In place of calculations or measurements, all entries below give a machine-learned model's estimate of what the named method would yield. Some random noise has been added.

Surrogate r²SCAN predicts the segregation energy (dopant energy at the best interface site minus that inside the semiconductor) for the Co_i defect at the Si(110) face beneath a layer of Ti3Pt5 (relaxed from COD 1522192) (remark: an idealized interface) to be -1.8 eV.
With exchange and correlation described by surrogate r²SCAN, the interface segregation energy for Ga occupying one Ge site where CoSi meets Ge(001) (remark: an idealized interface) is -0.5 eV.
If surrogate r²SCAN is used for As occupying one Si site at the plane of contact between ErBi (relaxed from COD 1539423) and Si(110) (remark: an idealized interface), the resulting segregation energy is -1.7 eV.
The value we adopt for the surrogate r²SCAN best-site segregation energy (interface minus semiconductor interior) of the Ti3Ir/Si(110) heterointerface hosting a single Mo interstitial (remark: an idealized interface) is -1.96 eV.
The predicted interface segregation energy (lowest-energy interface site minus semiconductor bulk site) for a single N atom replacing Ge at an interface site in the a-Ho0.7Si0.3O1.41N0.16/Ge(001) stack (remark: an idealized interface; a learned potential made the glass), using surrogate r²SCAN, is -0.96 eV.
Note that the surrogate r²SCAN segregation energy (negative when the best interface site is more stable than a site inside the semiconductor) for the Mg/Si(110) heterointerface hosting an interstitial Ni atom (remark: an idealized interface) is about -0.9 eV.
For a system consisting of the Ga-on-Si substitution at the junction of Pd and Si(001) (remark: an idealized interface), the surrogate r²SCAN segregation energy per atom (most stable interface position minus a position inside the semiconductor) is -1.2 eV.
At the surrogate r²SCAN level, the dopant segregation energy for a substitutional Ge atom in the interfacial region of Hf2Cu/Si(001) (remark: an idealized interface) is 0.1 eV.
With surrogate r²SCAN, the segregation energy (best interface site versus semiconductor bulk, negative values favour pile-up) for the Se-on-Si substitution at the interface between Nb3In (relaxed from COD 1538629) and Si(111) (remark: an idealized interface) is -2.38 eV.
The short answer is that the surrogate r²SCAN interface segregation energy (lowest-energy interface site minus semiconductor bulk site) for an extra Cr atom between lattice sites where Gd meets SiGe(001) (remark: an idealized interface) is about -3.9 eV.
Based on surrogate r²SCAN, the segregation energy per dopant atom for substitutional Te at the interface between a-Ho2Si2O7 and Si(001) (remark: an idealized interface; a learned potential made the glass) is estimated at -1.09 eV.
Estimated interface segregation energy (referenced to the dopant inside the semiconductor, negative if the best interface site attracts it) for Nb3Ga (relaxed from COD 1522559) on Ge(110) with Co at an interstitial site at the interface (remark: an idealized interface) (surrogate r²SCAN): -2.2 eV.
The surrogate r²SCAN value of the solute segregation energy (energy with the dopant at its preferred interface site less that with it in the semiconductor) for a single Se atom replacing Si at the boundary between SiGe3(001) and a film of a-Hf0.7Ga0.3O1.85 (remark: an idealized interface; a learned potential made the glass) is -1.2 eV.
Result for a single C atom replacing Ge at the Ge(110) face beneath a layer of Hf3Ge2 (U3Si2 type) (remark: an idealized interface), surrogate r²SCAN level, segregation energy (minimum dopant energy over interface sites minus its energy within the semiconductor): -1.86 eV.
